ZrPd/amorphous ZrO2 | ML-r2SCAN (remark: a learned potential made the glass) | unrelaxed W_ad 3.50 J m⁻²
BeSi3/amorphous ZrO2 | ML-r2SCAN (remark: a learned potential made the glass) | unrelaxed W_ad 2.58 J m⁻²
crystalline Ba3TaN4/amorphous ZrO2 | ML-r2SCAN (remark: a learned potential made the glass) | unrelaxed W_ad 2.71 J m⁻²
La3Ni on amorphous ZrO2 with 2 O/nm² between them | ML-r2SCAN (remark: a learned potential made the glass) | unrelaxed W_ad 4.19 J m⁻²
largely disordered Ca3Ba/amorphous ZrO2 | ML-r2SCAN (remark: a learned potential made the glass) | unrelaxed W_ad 3.58 J m⁻²
In3Ru on amorphous SiO2 | ML-r2SCAN (remark: a learned potential made the glass) | unrelaxed W_ad 0.06 J m⁻²
Pt3Nb/amorphous ZrO2 | ML-r2SCAN (remark: a learned potential made the glass) | unrelaxed W_ad 2.22 J m⁻²
Tl3La/amorphous SiO2 | ML-r2SCAN (remark: a learned potential made the glass) | unrelaxed W_ad 0.77 J m⁻²
crystalline MoScN2 on amorphous Al2O3 | ML-r2SCAN (remark: a learned potential made the glass) | unrelaxed W_ad 1.46 J m⁻²
Zr3Sr/amorphous HfO2 | ML-r2SCAN (remark: a learned potential made the glass) | unrelaxed W_ad 2.79 J m⁻²
crystalline Al3Mo/amorphous ZrO2 | ML-r2SCAN (remark: a learned potential made the glass) | unrelaxed W_ad 2.09 J m⁻²
In3Re/amorphous HfO2, with 2 O/nm² at the interface | ML-r2SCAN (remark: a learned potential made the glass) | unrelaxed W_ad 1.36 J m⁻²
Sr3Hf/amorphous HfO2 | ML-r2SCAN (remark: a learned potential made the glass) | unrelaxed W_ad 2.75 J m⁻²
TiAl/amorphous HfO2 | ML-r2SCAN (remark: a learned potential made the glass) | unrelaxed W_ad 2.69 J m⁻²
Ir3Au/amorphous Al2O3 | ML-r2SCAN (remark: a learned potential made the glass) | unrelaxed W_ad 0.90 J m⁻²
Bi3Co/amorphous HfSiO4 | ML-r2SCAN (remark: a learned potential made the glass) | unrelaxed W_ad 0.13 J m⁻²
PdSi/amorphous ZrO2, with 7 O/nm² at the interface | ML-r2SCAN (remark: a learned potential made the glass) | unrelaxed W_ad 3.43 J m⁻²
TiSi/amorphous ZrO2, with 4.5 O/nm² at the interface | ML-r2SCAN (remark: a learned potential made the glass) | unrelaxed W_ad 3.52 J m⁻²
Ga3Ta/amorphous ZrO2 | ML-r2SCAN (remark: a learned potential made the glass) | unrelaxed W_ad 0.91 J m⁻²
crystalline Ir3W/amorphous Al2O3 | ML-r2SCAN (remark: a learned potential made the glass) | unrelaxed W_ad 1.97 J m⁻²
crystalline W3Zr on amorphous ZrO2 with 4.5 O/nm² between them | ML-r2SCAN (remark: a learned potential made the glass) | unrelaxed W_ad 3.80 J m⁻²
Pb3Sr/amorphous ZrO2 | ML-r2SCAN (remark: a learned potential made the glass) | unrelaxed W_ad 1.44 J m⁻²
Zn3Co/amorphous ZrO2 | ML-r2SCAN (remark: a learned potential made the glass) | unrelaxed W_ad 0.92 J m⁻²
Cu3Tc/amorphous HfSiO4 | ML-r2SCAN (remark: a learned potential made the glass) | unrelaxed W_ad 0.77 J m⁻²